# Values estimated by a neural network for materials that may not exist

## monoclinic Co1 Gd2 Ge1 O6 [P21/c, #14], temperature: 300 K
ML-r²SCAN+U results
lattice thermal conductivity in 100 nm grains: 3.60 W/(m K)

## orthorhombic Ge1 Na2 O3 [P212121, #19]
ML-hybrid DFT (HSE06) results
refractive index: 1.589

## CdUO4 [Cmmm]
ML-DFT (r2SCAN) results
electron mass (along c): 6.7 m_e

## triclinic Ag1 B2 Cl8 Rb1 [P1, #1]
ML-r²SCAN+SOC results
valence spin splitting coefficient α: 0.0980 eV Å

## CuPd(110) on PtSi(111) (MnP structure)
ML-r²SCAN+rVV10 results
remark: this method failed a lab check
work of adhesion (at most twice the metal's surface energy): 3.17 J/m²

## tetragonal Al2 B2 Ni1 [P4/mbm, #127]
ML-DFT (PBEsol) results
volume: 9.74 Å³/atom

## Li3Sc2CrO6 [C2/m]
ML-DFT (r2SCAN) results
net moment: 0.000 μB/atom

## Nb4CuCo3 [P4/mmm]
ML-DFT (r2SCAN) results
spin polarisation at Fermi level: 31 %